{"compound": "VGeP3O12", "space_group": "C2/c", "method": "ML-r2SCAN+U", "hole mass [m_e]": 6.5}
{"compound": "CsZnPO₄", "space_group": "Cmc2₁", "method": "ML-r2SCAN", "hole mass [m_e]": 6.6}
{"compound": "protactinium molybdenum oxide (PaMo₂O₈)", "space_group": "Cm", "method": "ML-r2SCAN", "hole mass [m_e]": 6.3}
{"compound": "AsCrPO₆", "space_group": "P3̄1c", "method": "ML-r2SCAN+U", "hole mass [m_e]": 4.7}
{"compound": "bismuth gallium chromium oxide (Bi₄Ga₇CrO₁₈)", "space_group": "P2", "method": "ML-r2SCAN+U", "hole mass [m_e]": 11.0}
{"compound": "CaMg₃GeN₄", "space_group": "I4₁/a", "method": "ML-r2SCAN", "hole mass [m_e]": 3.9}
{"compound": "Sr2La3Si3O12F", "space_group": "P63/m", "method": "ML-r2SCAN", "hole mass [m_e]": 5.4}
{"compound": "K₃Sb₂AsF₁₈", "space_group": "C2", "method": "ML-r2SCAN+rVV10", "hole mass [m_e]": 29.3}
{"compound": "HfF₄·3H₂O", "space_group": "P2₁/c", "method": "ML-r2SCAN+rVV10", "hole mass [m_e]": 18.4}
{"compound": "Sr₂N₂S", "space_group": "C2/c", "method": "ML-r2SCAN", "hole mass [m_e]": 2.69}
{"compound": "ThBr₃Cl", "space_group": "C2/m", "method": "ML-r2SCAN+rVV10", "hole mass [m_e]": 1.66}
{"compound": "ordered K₁.₅Rb₀.₅BaZrF₈", "space_group": "P6₃", "method": "ML-r2SCAN", "hole mass [m_e]": 33}